Surrogate-model predictions

## HfSiO4 (hafnium(IV) silicate) [#141], P–Zn complex (P_Si–Zn_Hf)
estimated hybrid DFT (HSE06) results
binding energy for P_Si′′′ + Zn_Hf′′ -> (P_Si–Zn_Hf)′′′′′ (positive if bound): -1.18 eV

## sphalerite zinc telluride, C–H complex (C_Te–H_i)
ML-predicted hybrid DFT (HSE06) results
binding energy for Fermi energy at mid-gap (positive if bound): 2.04 eV

## monoclinic gallium sesquioxide, S substitutional on O adjacent to vanadium in an interstitial position
ML-predicted hybrid DFT (HSE06) results
binding energy for S_O^•••• + vanadium_i^••• -> (S_O–vanadium_i)^••••••• (positive if bound): -2.28 eV

## ordered Hf0.5Zr0.5O2 [#7], Ge–Zr complex (Ge_Hf–Zr_i), chemically ordered alloy
ML-hybrid DFT (HSE06) results
binding energy for neutral defects (positive if bound): 2.6 eV